thulium titanium aluminum silicide (Tm2Ti8AlSi3) (Cmmm) by ML-r²SCAN -> heat of formation -0.48 eV per atom
C15H15AsMoO3Si (P-1) by ML-r2SCAN+rVV10 -> heat of formation -0.18 eV per atom
SrNb2O4 (Pnma) by ML-r²SCAN -> heat of formation -2.77 eV per atom
lithium yttrium magnesium nitride (LiYMgN2) (P3m1) by ML-r²SCAN -> heat of formation -1.21 eV per atom
bismuth magnesium oxide (BiMg3O5) (P1) by ML-r2SCAN+rVV10 -> heat of formation -2.34 eV per atom
La2ZrCo5Si5Pt7 (P3m1) by ML-r²SCAN -> heat of formation -0.79 eV per atom
LaBi2O4Cl (P4/mmm) by ML-HSE06 -> heat of formation -2.01 eV per atom
Ca2La2Ga4RhAu13 (P-4m2) by ML-r²SCAN -> heat of formation -0.57 eV per atom
CoPdGe (P-62m) by ML-r²SCAN -> heat of formation -0.17 eV per atom
aluminum zirconium fluoride (AlZrF5) (P21/c) by ML-r²SCAN -> heat of formation -3.59 eV per atom
Ca3Gd3Y6Hf2Ir18Rh4 (P-1) by ML-r²SCAN -> heat of formation -0.78 eV per atom
Nb2(PO4)3 (Pbcn) by ML-r²SCAN -> heat of formation -2.60 eV per atom
radium holmium indium telluride (Ra2HoInTe5) (Cmc21) by ML-r2SCAN+rVV10 -> heat of formation -1.54 eV per atom
BaYAc2SnTe3 (P4/mmm) by ML-r2SCAN+rVV10 -> heat of formation -1.61 eV per atom
lithium calcium iron nitride (LiCaFeN2) (P21/c) by ML-r²SCAN -> heat of formation -0.71 eV per atom
CaFeIn (P4mm) by ML-r²SCAN -> heat of formation -0.11 eV per atom
Ca4Zr6GaBi3O13 (P4mm) by ML-r²SCAN -> heat of formation -2.86 eV per atom
C4H4CuN2O4Tc (P21/c) by ML-r2SCAN+rVV10 -> heat of formation -0.54 eV per atom
intermetallic Ir7Au (P4/mmm) by ML-r2SCAN+rVV10 -> heat of formation 0.11 eV per atom
AgLiPO3F·H2O (P21/c) by ML-r²SCAN -> heat of formation -1.81 eV per atom
Sr2Ti2Al6PN9 (Cm) by ML-r²SCAN -> heat of formation -1.47 eV per atom
intermetallic Zr3Nb16Ga8 (Immm) by ML-PBEsol -> heat of formation -0.28 eV per atom
Zr2SP4 (Cmcm) by ML-r²SCAN -> heat of formation -1.02 eV per atom
Pr6N3Se2 (C2/m) by ML-r²SCAN -> heat of formation -1.61 eV per atom